Estimates, from a fitted model

# ML-estimated bandgap [eV]; ML-estimated bulk modulus [GPa]; ML-estimated highest optical phonon frequency [cm⁻¹]; ML-estimated Debye temperature [K]; ML-estimated energy of formation [eV/atom]
Ca2ZnSe3: 2.86 49.1 248 262 -1.7
CuIn5Se4.8S3.2: 1.28 39.8 325 207 -0.64
CdNa2Se4Sn: 2.08 25.4 255 175 -0.8
BiO5PSr: 3.74 67 1070 330 -2.5
AsGePd: 0.73 115 274 296 -0.35
Nd6O13Si2: 5.48 132 895 405 -3.7
Mg0.98Zn0.02Se: 4.57 63 226 360 -1.5
Ag3Al3Br2O12Pd: 2.31 48.2 884 283 -1.3
CdTe0.1S0.9: 2.13 59 299 207 -0.74
Pb0.67Sn0.33Te: 0.12 41.0 36.1 179 -0.34
Sm0.92Gd0.08Br3 (Cmcm): 4.10 28.1 186 166 -2.2
Cu6PS8Zr: 1.81 75 498 304 -0.63
S2Se2Sr2Ti: 0.74 57 384 253 -1.9
Sn2SbS1.86Se0.14I3: 1.60 19.9 283 146 -0.40
In2NiSe4: 0.97 36.0 265 184 -0.56
Cu2.214Zn0.935Sn1.019Se3.06S0.94: 1.14 63 316 256 -0.49